1. Zn0.37In0.33Zr0.3O1.465 glass: ML-r2SCAN+rVV10 (remark: a learned potential made the glass) energy of formation -2.37 eV atom⁻¹
2. NiGe (210) with a Ni (001) overlayer: ML-r2SCAN+rVV10 (remark: this method failed a lab check) ideal work of separation (W_sep) 3.33 J/m²
3. Si0.04As0.31Te0.65 glass: ML-r2SCAN+D3 (remark: a learned potential made the glass) predicted bandgap without tail states 1.00 eV
4. zinc blende-type SiC (110) with an Ir (001) overlayer: ML-r2SCAN+rVV10 with HSE06 band edges n-type SBH 0.91 eV
5. ZrO2–crystalline Ta3NbC4 interface, with 7 O/nm² at the interface: ML-DFT (r2SCAN) (remark: a learned potential made the glass) unrelaxed Wad 2.87 J/m²
6. Pna21 MgGeN2(100) on F-43m YNiBi(110): ML-r2SCAN+rVV10 with HSE06 band edges valence band offset (MgGeN2 relative to YNiBi) -2.36 eV
7. ZnO (10-10)–CaAl2 interface: ML-r2SCAN with HSE06 band edges (remark: this method failed a lab check) n-type SBH -0.32 eV
8. GeNbAs3O12 (R3c, no. 161): ML-DFT (r2SCAN) average electron effective mass 2.47 m0
9. non-crystalline W0.79Nb0.11Ni0.1: ML-DFT (r2SCAN) (remark: a learned potential made the glass) energy of formation 0.35 eV atom⁻¹
10. LaZnPb (P63mc), Zn and Pb on each other's sites, charge: 0: ML-DFT (r2SCAN) energy cost of swapping two nearby atoms 0.76 eV
11. Ta2O5 (111) with a Pd (111) overlayer: ML-r2SCAN+rVV10 with HSE06 band edges n-type SBH 1.67 eV
12. Ni2Ga4Cd3Na3 (R3, no. 146): ML-DFT (r2SCAN) (remark: without LO-TO splitting) top zone-centre optical mode 250 cm^-1
13. (111)-oriented Bi2Tl2O7 surface (Fd-3m, no. 227): ML-RPBE ΔE_C (RPBE) 2.97 eV
14. (100)-oriented Mn3Ge2Se3S2 surface (Fm-3m, no. 225), from the bulk band edges: ML-DFT (r2SCAN) ionization energy 4.60 eV
15. O-terminated diamond (100)–TiNi2Ga interface: ML-DFT (r2SCAN) interfacial energy -3.64 J/m²
16. amorphous Ge97Sc3 oxynitride with 33% N: ML-DFT (r2SCAN) (remark: a learned potential made the glass) ΔEf -1.56 eV atom⁻¹